Learned estimates of DFT results for possibly hypothetical materials (not first-principles results)

ML-DFT (r2SCAN) run on monoclinic Ag2 Pd1 Zn4 (space group P2/m, no. 10) finished: estimated band gap = 0.00 eV
ML-r2SCAN+rVV10 run on C12H8F12Br2N2 (space group P-1) finished: estimated band gap = 4.39 eV
ML-DFT (r2SCAN) run on tetragonal Be1 Bi2 Gd2 O7 (space group P-42_1m, no. 113) finished: estimated band gap = 2.42 eV
ML-vdW-DF-cx run on tetragonal Ga2 Mn2 Ni1 (space group I4/mmm, no. 139) finished: estimated band gap = 0.00 eV